Estimated by a model fitted to DFT

formula & symmetry & case & functional & remark & result \\
\hline
wurtzite AlN & - & Te substituting for N beside a Si atom occupying a N site & ML-estimated HSE06 & shallow levels aren't counted & transition level above valence band (+2/+1) 2.03 eV \\
alpha-quartz SiO2 & - & nearest-neighbour configuration of the O interstitial and the P-on-O substitution & ML-estimated HSE06 & shallow levels aren't counted & +3/+2 level relative to the VBM 0.85 eV \\
diamond & - & N on C's site next to Pt on C's site & ML-predicted HSE06 & shallow levels aren't counted & +1/0 ionization level above the VBM 1.82 eV \\
diamond cubic Si & Fd-3m & 1NN complex of the V_Si defect with Lu occupying one Si site & estimated HSE06 & shallow levels aren't counted & +1/0 level, VBM-referenced 0.27 eV \\